1. Hf4NiCuAs2 [C2, no. 5]: ML-r²SCAN states at Fermi level 0.60 per eV per atom
2. Zr4Sc3Mn13Ge14 [P4/mmm]: ML-r²SCAN states at Fermi level 0.50 per eV per atom
3. Zn8Ga4Fe15Cu2Pd7 [Pmmm, no. 47]: ML-r²SCAN states at Fermi level 0.43 per eV per atom
4. ErPt4In [F-43m, no. 216]: ML-r²SCAN states at Fermi level 0.60 per eV per atom